Machine-learning estimates, not calculations

At the ML-estimated HSE06 hybrid DFT level, the niobium-strontium pair (NbHf–SrHf) in ferroelectric orthorhombic hafnium oxide (remark: shallow levels aren't counted) shows a (3−/2−) triple acceptor level below the conduction band of 1.2 eV.

At the surrogate HSE06 hybrid DFT level, S on C's site next to interstitial Li in 4H-SiC (P63mc) (remark: shallow levels aren't counted) shows a (+/3+) transition level above the valence band of 1.7 eV.

At the estimated r2SCAN meta-GGA level, As migration by the vacancy mechanism in Al2O3 (R-3c) (corundum, on O's site, paired with a vacancy of O, charge -1) shows a migration barrier of 4.74 eV.

At the ML-HSE06 hybrid DFT level, Al on Si's site next to Ca on Si's site in alpha-quartz SiO2 (P3221) shows an E_bind ((Al_{Si}-Ca_{Si})⁺ formed from Al_{Si}⁰ + Ca_{Si}⁺, > 0 is attractive) of 1.79 eV.